# Properties predicted by machine learning for possibly hypothetical materials

Ba2In4SiAu2Se4S7 [P-1, triclinic] | ML-r2SCAN+rVV10 | modulus of rigidity: 13.1 GPa
Ca3Ho8MgS16 [P21/m] | ML-r²SCAN | me*: 0.57 m_e
strontium chromate (SrCrO4) [Cmcm, orthorhombic], (132)-oriented surface, from the bulk band edges | ML-r2SCAN+U | valence band maximum below the vacuum level: 7.65 eV
Li5Si2B12 [Amm2] | ML-r²SCAN | average linear thermal expansion coefficient at room temperature: 10.3 ppm/°C
ordered Mg0.75Cd0.25GeAsP [Cc, monoclinic], v_As | ML-HSE (remark: further charges may be stable) | transition level ε(+/0) measured from the VBM: 0.44 eV
hafnium(IV) nitride (Hf3N4) [Pnma, orthorhombic], C_N | ML-HSE (remark: further charges may be stable) | acceptor ionization energy (0/-): 0.61 eV
Rb6BiSbPb8 [C2/m] | ML-r²SCAN | total (electronic + ionic) dielectric constant: 18.6
La2Mg4MoN3Cl2 [P21/m, monoclinic], neutral v_N, N-rich | ML-r²SCAN | defect formation energy: 3.28 eV
TmLiGe [Cmcm, orthorhombic] | ML-r²SCAN (remark: 4f levels left out) | predicted band gap: 0.00 eV
CaTa11C12 [R32] | ML-r²SCAN | incompressibility: 301 GPa
LaIr2In3 [Cmcm, orthorhombic], (010)-oriented surface | ML-r2SCAN+rVV10 | work function Φ: 3.79 eV
tin diselenide monolayer on a ruthenium(11-20) electrode | ML-r2SCAN+rVV10 with HSE06 band edges (remark: this method failed a lab check) | electron barrier height: 0.32 eV